# Learned estimates of DFT results for known or invented materials

an ML model of a dielectric-dependent hybrid+SOC predicts that LaGaO3/La0.5Bi0.5Al0.25Sc0.75O3 on Ba0.5Pb0.5Zr0.5Sn0.5O3(001) (remark: this method failed a lab check) has a conduction band offset E_c(La₀.₅Bi₀.₅Al₀.₂₅Sc₀.₇₅O₃) − E_c(LaGaO₃) of -0.7 eV.
ML-DFT (r2SCAN) predicts that the (001) surface of Y2Nb3Si4 (space group P21/c) has a vacuum work function of 3.4 eV.
ML-DFT (r2SCAN) gives the rhombohedral HfAlNdBaO₆(0001) surface (space group R3) a γ_surf of 1.4 J/m2.
ML-r2SCAN+U predicts that the monoclinic barium nickel molybdenum oxide Ba₂NiMoO₆(100) surface (space group Cc) (from the bulk band edges) has an ionization energy of 4.9 eV.
ML-DFT (r2SCAN) gives orthorhombic Eu-Ir-In compound EuIrIn₄ (space group Pmma) a plasma frequency of 2.7 eV.
ML-HSE06+SOC predicts that ZnₓMg₁₋ₓS (x = 0.0625)/Al₀.₄₃₇₅Ga₀.₅₆₂₅As₀.₃₁₂₅P₀.₆₈₇₅, coherently strained to (001)-oriented GaAs (remark: this method failed a lab check) has a valence band offset E_v(Zn₀.₀₆₂₅Mg₀.₉₃₇₅S) − E_v(Al₀.₄₃₇₅Ga₀.₅₆₂₅As₀.₃₁₂₅P₀.₆₈₇₅) of -2.1 eV.
ML-DFT (r2SCAN) gives the hexagonal calcium molybdenum sulfide Ca₂Mo₃S₈(10-10) surface (space group P6₃mc) an ionization energy of 4.8 eV.
ML-r2SCAN with HSE06's shift gives Ga–Ge–Te–Se glass (10 at.% Ga, 28 at.% Ge, 29 at.% Te and 33 at.% Se) (remark: a learned potential made the glass; this method failed a lab check) a predicted E_Tauc of 0.8 eV.